Surrogate-model predictions

Formula	Space group	Case	Method	Remark	Result
HfO2	Pca21	lanthanum in place of one hafnium atom beside a fluorine atom occupying an oxygen site	ML-HSE06	shallow levels aren't counted	transition level below conduction band (0/-2) 0.59 eV
4H-SiC	-	one K atom in place of a host C atom next to As substituting for Si	surrogate HSE06	shallow levels aren't counted	transition level above valence band (+2/+1) 0.81 eV